Learned estimates of DFT results for known or invented materials (not calculations)

ML-r²SCAN+U run on Ca₂Gd₄V₁₄O₂₃ (P2₁/c), at T = 300 K finished: lattice part of the thermal conductivity along c = 5.5 W m-1 K-1
ML-r²SCAN+U run on double perovskite Lu₂NiMnO₆, at T = 300 K finished: lattice part of the thermal conductivity along c = 6.4 W m-1 K-1